Surrogate-model predictions

P-3m1 TiTe2(0001) on C2/m TaAs2(20-1)
functional: surrogate r2SCAN+rVV10
work of separation per unit area: 0.5 J m⁻²

Ni3Se2(11-20) grown on Sr(0001)
functional: surrogate r2SCAN+rVV10
work of separation per unit area: 2.1 J m⁻²

Rh(110) grown on Zr5Si3(0001)
functional: surrogate r2SCAN+rVV10
work of separation per unit area: 5.6 J m⁻²

Nb3Au(100) grown on MoP(10-10)
functional: surrogate r2SCAN+rVV10
work of separation per unit area: 3.6 J m⁻²

Ni(100) grown on cubic La(100)
functional: surrogate r2SCAN+rVV10
work of separation per unit area: 3.7 J m⁻²

I-42d AgAlTe2(103) on R3m MoS2(0001)
functional: surrogate r2SCAN+rVV10
work of separation per unit area: 0.2 J m⁻²

Nb2AlC(0001) grown on PbBr2(001)
functional: surrogate r2SCAN+rVV10
remark: this method failed a lab check: work of separation
work of separation per unit area: 1.9 J m⁻²

P42/nmc ZrO2(100) on Ia-3 Tm2O3(110)
functional: surrogate r2SCAN+rVV10
work of separation per unit area: 3 J m⁻²

hexagonal ZnS(0001)A grown on BaF2(111)
functional: surrogate r2SCAN+rVV10
work of separation per unit area: 0.6 J m⁻²

Ta2O5(100) grown on Cu2CdSnTe4(101)
functional: surrogate r2SCAN+rVV10
work of separation per unit area: 0.4 J m⁻²

Ti2N(111) grown on SiC2N4(110)
functional: surrogate r2SCAN+rVV10
remark: this method failed a lab check: work of separation
work of separation per unit area: 1.2 J m⁻²

ZnO2H2(101) grown on ferroelectric orthorhombic HfO2(100)
functional: surrogate r2SCAN+rVV10
work of separation per unit area: 1.4 J m⁻²

Ir3Ge7(100) grown on AuSn(10-10)
functional: surrogate r2SCAN+rVV10
work of separation per unit area: 1.5 J m⁻²

Ni2Ge(001) grown on NaRhO2(10-14)
functional: surrogate r2SCAN+rVV10
remark: this method failed a lab check: work of separation
work of separation per unit area: 2.1 J m⁻²

NaLuS2(10-14) grown on BeTe(110)
functional: surrogate r2SCAN+rVV10
work of separation per unit area: 0.5 J m⁻²

AuSn(10-10) grown on ZrC(100)
functional: surrogate r2SCAN+rVV10
work of separation per unit area: 1.7 J m⁻²

Pt(111) grown on KMgF3(100)
functional: surrogate r2SCAN+rVV10
remark: this method failed a lab check: work of separation
work of separation per unit area: 0.6 J m⁻²

interface between Pt3Sn(111) and C49-structured HfSi2(111)
functional: surrogate r2SCAN+rVV10
remark: this method has passed no lab check, and failed one on pairs that react
interface separation energy: 3.2 J m⁻²

R-3m CuInO2(01-12) on I-42d AgAlS2(110)
functional: surrogate r2SCAN+rVV10
work of separation per unit area: 0.9 J m⁻²

CdAs2(110) grown on SnO2(101)
functional: surrogate r2SCAN+rVV10
work of separation per unit area: 1 J m⁻²

TiIr3(100) grown on LiPb(10-11)
functional: surrogate r2SCAN+rVV10
work of separation per unit area: 3.3 J m⁻²

Mo3Ge(111) grown on TaP(101)
functional: surrogate r2SCAN+rVV10
work of separation per unit area: 4 J m⁻²

Ni3B(010) grown on FeNi3(111)
functional: surrogate r2SCAN+rVV10
work of separation per unit area: 5 J m⁻²

Hf(10-10) grown on Re(10-10)
functional: surrogate r2SCAN+rVV10
work of separation per unit area: 5.3 J m⁻²

Cr2AlC(10-10) grown on PdAs2(110)
functional: surrogate r2SCAN+rVV10
work of separation per unit area: 1.8 J m⁻²

Fddd Ag2SeO4(011) on Fm-3m SrF2(110)
functional: surrogate r2SCAN+rVV10
work of separation per unit area: 0.8 J m⁻²

AlB2-type YSi2(10-10) grown on Hf5Al3N(10-10)
functional: surrogate r2SCAN+rVV10
work of separation per unit area: 2.6 J m⁻²

Co2B(110) grown on hexagonal MoTe2(0001)
functional: surrogate r2SCAN+rVV10
remark: this method failed a lab check: work of separation
work of separation per unit area: 1.7 J m⁻²

Pm-3m YbIn(100) on Pm-3m ThTe(110)
functional: surrogate r2SCAN+rVV10
work of separation per unit area: 1.7 J m⁻²

Ni3Sn4(20-1) grown on ScTe(10-10)
functional: surrogate r2SCAN+rVV10
work of separation per unit area: 1.1 J m⁻²

LaRh(111) grown on Hf(10-10)
functional: surrogate r2SCAN+rVV10
work of separation per unit area: 3.2 J m⁻²

Fd-3m LiZn(110) on I4/mcm RbN3(001)
functional: surrogate r2SCAN+rVV10
remark: this method failed a lab check: work of separation
work of separation per unit area: 0.7 J m⁻²